These calculated values have been blurred a little, so none is exact.

Checked the approximate PBE0 transition level above valence band (0/-1) for an Al-site vacancy adjacent to a S-for-N substitution in aluminium nitride (remark: S_N–v_Al can rearrange into a lower defect) and got about 2.45 eV.
Turning to a Mg-for-Al substitution adjacent to a Mg-for-Al substitution in aluminium nitride, the approximate HSE06 hybrid DFT binding energy (positive if they attract) (between neutral defects) amounts to about 0.40 eV.
This section concerns Al- or Ga-site B at the Al0.25Ga0.75N-on-GaN(0001) interface (2.85×10¹⁴ per cm²), whose segregation energy (from the interior of Al0.25Ga0.75N) in approximate r2SCAN meta-GGA is 0.03 eV.
For the electron barrier from the first layer into the second of Hg0.125Zn0.875Se/ZnS0.375Te0.625, coherently strained to (001)-oriented CdS, approximate HSE06 + SOC yields about 0.54 eV.
With approximate HSE06 + SOC, the hole barrier from the first layer into the second for MgSe0.875Te0.125/In0.375Al0.625As on InP(110) is about -1.3 eV.
If approximate r²SCAN+rVV10 is used for a film of ErAuSn (100) on BaZrO3 (100), the resulting work of separation is about 0.84 J/m².
Modelling a W-for-Hf substitution adjacent to a Mg-for-Hf substitution in baddeleyite-type hafnium(IV) oxide with approximate PBE0, one finds that the transition level above valence band (-2/-3) is about 5.44 eV.
For an O-for-N substitution adjacent to a Ge-for-Ga substitution in gallium mononitride, we find the approximate HSE06 hybrid DFT binding energy (positive if they attract) (Ge_Ga(+1) + O_N(+1) → Ge_Ga–O_N(+2)) to be -0.6 eV.
Modelling As- or P-site Se at the In0.5Ga0.5P-on-GaAs(001) interface (1.56×10¹⁴ per cm²) with approximate r2SCAN meta-GGA, one finds that the segregation energy (from the interior of In0.5Ga0.5P) is about 0.0 eV.
Evaluating the segregation energy (from the interior of GaN) for Al- or Ga-site Cd at the AlN-on-GaN(0001) interface (2.85×10¹⁴ per cm²) with approximate r2SCAN meta-GGA gives about -0.06 eV.
In the case of Sb on Ge's site next to Sb on Ge's site in rutile GeO2 (P42/mnm), the binding energy (positive if they attract) (Fermi level at the valence band's top) from approximate HSE06 hybrid DFT is -0.66 eV.
Method: approximate r²SCAN+rVV10 with HSE06 band edges; property: valence offset (film less substrate); structure: the FeP2 (010)/hexagonal CdSe (10-10) interface; value: about 0.4 eV.
